Rough figures, taken from calculations and perturbed at random

According to approximate HSE06, B on the Ga site beside As substituting for N in wurtzite GaN (space group P63mc) (remark: As_N–B_Ga(+4) may not be converged) has a pair binding energy for a Fermi level at the valence band's top of 1.8 eV.